Calculated results with some random noise added

| compound | space group | system | theory | remark | result |
|---|---|---|---|---|---|
| cubic AlAs | - | missing As atom (v_As) | approximate HSE | - | transition level ε(+3/+1) measured from the VBM 0.39 eV |
| BN | F-43m, No. 216 | C–Mg complex (C_N–Mg_B) | approximate HSE | - | transition level ε(-1/-2) measured from the VBM 4.03 eV |
| beta-Ga₂O₃ | C2/m, No. 12 | Zn–vacancy complex (Zn_Ga–v_Ga) | approximate HSE | Zn_Ga–v_Ga(-3) may not be converged; Zn_Ga–v_Ga(-4) may not be converged; Zn_Ga–v_Ga can rearrange into a lower defect | transition level ε(-3/-4) measured from the VBM 2.34 eV |
| hexagonal La2O3 | P-3m1 | Ge on La's site next to a vacancy of La | approximate HSE | the host may rearrange around Ge_La–v_La(0); Ge_La–v_La can rearrange into a lower defect | transition level ε(0/-2) measured from the VBM 1.03 eV |
| polar orthorhombic HfO₂ | Pca2₁, No. 29 | Ta–H complex (Ta_Hf–Hᵢ) | approximate HSE | - | transition level ε(-1/-2) measured from the VBM 4.72 eV |
| bixbyite In2O3 | Ia-3 | Al on In's site next to Si on In's site | approximate HSE | the host may rearrange around Al_In–Si_In(+3) | transition level ε(+3/+2) measured from the VBM 0.43 eV |
| Si₂N₂O | Cmc2₁, No. 36 | vacancy–H complex (v_O–Hᵢ) | approximate HSE | - | transition level ε(-1/-2) measured from the VBM 6.84 eV |
| 4H-SiC | - | P–C complex (P_C–Cᵢ) | approximate HSE | P_C–C_i(0) is lower with its parts further apart | transition level ε(+1/0) measured from the VBM 2.2 eV |
| cubic BAs | - | Si–H complex (Si_As–Hᵢ) | approximate HSE | - | transition level ε(0/-2) measured from the VBM 1.63 eV |
| beta-Si₃N₄ | - | Al–vacancy complex (Al_Si–v_N) | approximate HSE | - | transition level ε(-1/-2) measured from the VBM 4.52 eV |
| HfZrO₄ | Pc, No. 7 | Al–Y complex (Al_Zr–Y_Hf), an ordered alloy | approximate HSE | - | transition level ε(0/-2) measured from the VBM 1.55 eV |
| monoclinic ZrO₂ | - | Cl–N complex (Cl_O–N_O) | approximate HSE | Cl_O–N_O(+6) may not be converged; Cl_O–N_O(+5) may not be converged | transition level ε(+6/+5) measured from the VBM 0.82 eV |